# A fitted model's guesses for known or invented materials

rhombohedral LaBaAsS in R3m / ML-r²SCAN+rVV10 and r²SCAN / total infrared intensity 1913 km/mol
tetragonal Be2Cu3B3Te8 in P-4, Rb_i / ML-r²SCAN+rVV10, against HSE06's band edges / defect's deepest level, from the nearer band edge 0.428 eV
tetragonal TiPdLaP in P4/nmm / ML-DFT (r2SCAN) / lowest plasmon 13.4 eV
monoclinic C7H15NaO7W in C2/m / ML-r²SCAN+rVV10 / estimated least direct gap 3.07 eV